Values estimated by a neural network for materials that may not exist (not first-principles results).

C₄H₁₀ClP (Pnma, No. 62) / ML-r²SCAN+rVV10 shifted to the HSE06 gap / long-wavelength Δn 0.032
OsLa₃O₇ (Cmcm, No. 63) / ML-r²SCAN shifted to the HSE06 gap / long-wavelength Δn 0.065
PtCu₂YSr₂O₇ (Ima2, No. 46) / ML-r²SCAN+U shifted to the HSE06 gap / long-wavelength Δn 0.45
Pb₄Ti₂RaNa₂O₁₄ (Ima2, No. 46) / ML-r²SCAN shifted to the HSE06 gap / long-wavelength Δn 0.041